# ML estimates for real and hypothetical materials

With ML-r2SCAN with HSE06 band edges, we obtain for V_Ga in δ-gallium oxide (remark: further charges may be stable) a donor level (0/1+) above Ev of 1.53 eV.

Calculations on CsP3Au3Se3 in P-31m with ML-r2SCAN+rVV10 yield an estimated band gap of 0.99 eV.

Calculations on F_Se in monoclinic In₂Ag₂TeSe₃ in C2, monoclinic with ML-HSE06 (remark: further charges may be stable) yield a donor level (0/1+) above Ev of 0.96 eV.

Calculations on the (010) surface of AmTh2Sb3Se in Cc with ML-r2SCAN+rVV10 yield an E_surf of 1.07 J/m^2.